Within ML-r2SCAN+rVV10, Al₄Eu₆O₃₀Se₅ [P-3, #147] is found to have a B0 of 139 GPa.
Within ML-DFT (PBEsol), Ir₂PbTi(112) [I4/mmm, #139] is found to have an E_vac − EF of 4.36 eV.